A fitted model's guesses (not first-principles results).

| Formula | Method | Remark | Electron injection barrier [eV] |
|---|---|---|---|
| cubic rubidium bromide (100) with a rock-salt thorium monophosphide (100) overlayer | ML-r2SCAN+rVV10 with HSE06 band edges | this method failed a lab check | 0.72 |
| tetragonal lead titanate (100) with a cubic MgAg (110) overlayer | ML-r2SCAN+rVV10 with HSE06 band edges | this method failed a lab check | 0.19 |
| monoclinic strontium dialuminate (110) with a bcc tantalum (111) overlayer | ML-r2SCAN+rVV10 with HSE06 band edges | this method failed a lab check | 1.22 |
| fluorite calcium fluoride (111) with an α2-Ti3Al (0001) overlayer | ML-r2SCAN+rVV10 with HSE06 band edges | this method failed a lab check | 2.26 |
| cubic silver hexafluoroantimonate (110) with a hexagonal ruthenium (0001) overlayer | ML-r2SCAN+rVV10 with HSE06 band edges | this method failed a lab check | 1.05 |
| orthorhombic red lead (100) with a tetragonal HfSiS (001) overlayer | ML-r2SCAN+rVV10 with HSE06 band edges | this method failed a lab check | -0.11 |
| Pm-3m TmTl(100) on P-421m BaSe3(100) | ML-r2SCAN+rVV10 with HSE06 band edges | this method failed a lab check; 4f levels left out | 0.84 |
| tetragonal magnesium fluoride (101) with a hexagonal Ta4AlC3 (0001) overlayer, fit 2 | ML-r2SCAN+rVV10 with HSE06 band edges | this method failed a lab check | 2.77 |
| hexagonal cadmium selenide (11-20) with a rock-salt holmium monosulfide (100) overlayer | ML-r2SCAN+rVV10 with HSE06 band edges | this method failed a lab check; 4f levels left out | -0.31 |
| Im-3m Mo(110) on P-3m1 CaO2H2(0001) | ML-r2SCAN+rVV10 with HSE06 band edges | this method failed a lab check | 2.34 |
| Ruddlesden-Popper Ba2ZrS4 (001) with a hexagonal cobalt (10-10) overlayer | ML-r2SCAN+rVV10 with HSE06 band edges | this method failed a lab check | -0.77 |
| orthorhombic iron diphosphide (010) with an α2-Ti3Al (10-10) overlayer | ML-r2SCAN+rVV10 with HSE06 band edges | this method failed a lab check | 0.31 |
| trigonal SrMg2As2 (0001) with a hexagonal Ti2InN (0001) overlayer, fit 3 | ML-r2SCAN+rVV10 with HSE06 band edges | this method failed a lab check | 0.20 |
| cubic ruthenium monosilicide (110) with a cubic Pd3Sn (100) overlayer | ML-r2SCAN+rVV10 with HSE06 band edges | this method failed a lab check | 0.45 |
| cubic LuNiSb (110) with a fluorite-type nickel disilicide (110) overlayer | ML-r2SCAN+rVV10 with HSE06 band edges | this method failed a lab check | 0.11 |
| trigonal thulium oxysulfide (0001) with a hexagonal Ta2AlC (0001) overlayer | ML-r2SCAN+rVV10 with HSE06 band edges | this method failed a lab check; 4f levels left out | 0.94 |
| cubic Sc4C3 (110) with a cubic LaNi2 (110) overlayer | ML-r2SCAN+rVV10 with HSE06 band edges | this method failed a lab check | 0.72 |
| P6/mmm VB2(10-12) on P-3m1 Pd3P2S8(0001) | ML-r2SCAN+rVV10 with HSE06 band edges | this method failed a lab check | 0.94 |
| P63/mmc Zn(0001) on P-43m Cu3VSe4(100) | ML-r2SCAN+rVV10 with HSE06 band edges | this method failed a lab check | 0.61 |
| cubic potassium chloride (100) with a marcasite-type copper diselenide (101) overlayer | ML-r2SCAN+rVV10 with HSE06 band edges | this method failed a lab check | 4.35 |
| P42/mnm TaO2(100) on Cmc21 Si2N2O(110) | ML-r2SCAN+rVV10 with HSE06 band edges | this method failed a lab check | 3.73 |
| Pnma Ni2Si(001) on Pnma SnBr2(100) | ML-r2SCAN+rVV10 with HSE06 band edges | this method failed a lab check | 1.50 |
| rock-salt cadmium oxide (100) with a tetragonal molybdenum dioxide (100) overlayer | ML-r2SCAN+rVV10 with HSE06 band edges | this method failed a lab check | -0.20 |
| orthorhombic zinc silicon nitride (010) with a body-centered tetragonal indium (110) overlayer | ML-r2SCAN+rVV10 with HSE06 band edges | this method failed a lab check | 2.25 |
| Fm-3m Au(100) on Fm-3m CsF(100) | ML-r2SCAN+rVV10 with HSE06 band edges | this method failed a lab check | 4.46 |
| Fm-3m TaN(100) on I-42d AgInS2(101), fit 4 | ML-r2SCAN+rVV10 with HSE06 band edges | this method failed a lab check | 0.19 |
| P63/mmc Ti(0001) on R3c BaB2O4(11-20) | ML-r2SCAN+rVV10 with HSE06 band edges | this method failed a lab check | 1.24 |
| cubic lanthanum oxide (110) with a rhombohedral nickel subsulfide (01-12) overlayer | ML-r2SCAN+rVV10 with HSE06 band edges | this method failed a lab check | 2.18 |
| monoclinic Ag2ZnSiO4 (010) with a tetragonal hafnium dihydride (101) overlayer | ML-r2SCAN+rVV10 with HSE06 band edges | this method failed a lab check | 0.16 |
| Pm-3m ZrIr3(100) on R3m InSe(0001), fit 2 | ML-r2SCAN+rVV10 with HSE06 band edges | this method failed a lab check | 0.51 |
| rhombohedral calcium hexafluoroplatinate (01-12) with a L12 VIr3 (111) overlayer | ML-r2SCAN+rVV10 with HSE06 band edges | this method failed a lab check | 1.23 |
| c-BN (110) with a D022 NbGa3 (112) overlayer | ML-r2SCAN+rVV10 with HSE06 band edges | this method failed a lab check | 2.83 |